# Properties predicted by machine learning for real and hypothetical materials

We ran ML-r²SCAN+rVV10 on Cmcm TiSi2(010) on I-42d AgAlSe2(101) (remark: this method failed a lab check) and found that its work of separation is 1.49 J m-2.